Estimates for ideal, clean interfaces

Pt (111) in contact with Ti₂N (101) by ML-r2SCAN+rVV10 (remark: this method has passed no lab check, and failed one on pairs that react) => work of separation 4.55 J/m²
Cr₃Si (100) (Pm3̄n) on top of Nb₂AlC (0001) (P6₃/mmc) by ML-r2SCAN+rVV10 => work of separation 5.12 J/m²